Within ML-r2SCAN meta-GGA, monoclinic Cu1 La20 Pt3 Rh9 (space group No. 12) is found to have a shear modulus of 13.7 GPa.
orthorhombic O4 P1 Rb1 Zn1 (space group No. 62) was studied in ML-HSE06 hybrid DFT, where its electronic permittivity equals 2.40.
monoclinic P1 Sb5 Sc6 (space group No. 12) was studied in ML-r2SCAN meta-GGA, where its formation energy equals -1.19 eV per atom.
Within ML-r2SCAN meta-GGA, tetragonal Sr$_{2}$MgMoO$_{6}$ is found to have a mean lattice thermal conductivity with one isotope of each element at 300 K by the Boltzmann equation in r2SCAN of 2.53 W/(m K).